Surrogate-model predictions

| Formula | Theory | Work of interfacial separation [J m⁻²] |
|---|---|---|
| P21/m Pt6Si5(001) on Pm-3m PdCu3(100) | surrogate r2SCAN+rVV10 | 3.54 |
| I-42d CuPN2(100) on R-3m Al4C3(0001) | surrogate r2SCAN+rVV10 | 1.98 |
| tetragonal Mo₂N (001) with a cubic Ni₃Si (100) overlayer | surrogate r2SCAN+rVV10 | 3.95 |
| cubic InP (110) with an orthorhombic SrGd₂O₄ (001) overlayer | surrogate r2SCAN+rVV10 | 0.74 |